Surrogate-model predictions

Calculations on P42/mnm Ti2N(110) on Pm-3m Ni3Si(100) with surrogate r2SCAN+rVV10 yield an ideal work of separation of 4.7 J m⁻².
With surrogate r2SCAN+rVV10, we obtain for C2/m CuAl(001) on Pm-3m BaSnO3(110) (remark: this method failed a lab check: work of separation) an ideal work of separation of 2.1 J m⁻².
With surrogate r2SCAN+rVV10, we obtain for tetragonal CuAl2(110) deposited on tetragonal Hf3Si2(100) an ideal work of separation of 3.4 J m⁻².
With surrogate r2SCAN+rVV10, we obtain for rhombohedral LaAlO3(10-14) deposited on orthorhombic AlGaN2(100) [wurtzite (11-20)] an ideal work of separation of 2.2 J m⁻².